Estimates for ideal, clean interfaces

| formula | functional | remark | W_sep [J/m2] |
|---|---|---|---|
| Pt(001) on MoSi2(110) (molybdenum disilicide structure) | estimated r2SCAN+rVV10 | this method has passed no lab check, and failed one on pairs that react | 4.71 |
| SrHg(100)/CoGa3(100) interface | estimated r2SCAN+rVV10 | - | 2.05 |
| MoN(11-20)/Mg2NF(101) interface | estimated r2SCAN+rVV10 | this method failed a lab check: work of separation | 1.42 |
| Hf2Ge(101)/Nb3Ge(100) interface | estimated r2SCAN+rVV10 | - | 4.11 |
| Ir3Si(110)/InBi(001) interface | estimated r2SCAN+rVV10 | - | 2.6 |
| P63/mmc Ti2GaN(10-10) on Fddd BaAu2P4(001) | estimated r2SCAN+rVV10 | this method failed a lab check: work of separation | 1.8 |
| P21212 Pd7Se4(100) on I-42m Cu2WS4(001) | estimated r2SCAN+rVV10 | this method failed a lab check: work of separation | 0.81 |
| P63/mmc ZrNi3(0001) on P6/mmm SrPd5(11-21) | estimated r2SCAN+rVV10 | - | 3.37 |